Machine-learning estimates, not calculations

Migration of interstitial Ca in ZrO2 (P42/nmc) (tetragonal, charge +2) was studied in ML-predicted r2SCAN, where its energy barrier for diffusion (excluding formation) equals 2.16 eV.

Within ML-estimated r2SCAN, H interstitial in the -1 charge state in bixbyite In2O3 is found to have a hopping barrier for long-range diffusion of 1.45 eV.